About these data: all values are estimated by a machine-learned model of the named method and are neither calculated nor measured. Some random noise has been added.

In the surrogate HSE06 description of a titanium–iron defect pair (Ti_i–Fe_i) in cuprite Cu2O, the pairing energy (energy released on pairing) for neutral defects is about 2.0 eV.
For the impurity-modified work of separation for Ag(001) on Nb2O5(111) with Ti at a coverage of 1/3 ML trapped beneath the film (remark: not checked against measurements), the surrogate r2SCAN value is 0.6 J m-2.
For the Hf$_{Si}$–O$_{Si}$ complex in diamond cubic Si, surrogate HSE06 gives the complex binding energy for neutral defects (energy cost of separating the pair) as about 3.2 eV.
Method: surrogate r2SCAN; property: dopant segregation energy; structure: one Pt atom in an interstitial position located at the Si(110)/NbGe2 boundary (remark: an idealized interface); value: about -2.50 eV.
Modelling Pt(111) bonded to baddeleyite-structured ZrO2(001) with an amount of Mg equivalent to 0.80 ML in between (remark: not checked against measurements) with surrogate r2SCAN, one finds that the work of separation after relaxation is about 1.5 J m-2.
For the (As_O–Mo_Ti) defect complex in rutile (titania), the binding energy (positive if they attract) (between neutral defects) at the surrogate HSE06 level of theory is about -0.3 eV.
Property: relaxed separation work (lower of the values for leaving the impurity on the film or on the substrate); system: the Cr(110)/Ta2O5(111) boundary decorated with 13.0 atoms/nm² of H (remark: not checked against measurements); surrogate r2SCAN value: about 0.3 J m-2.
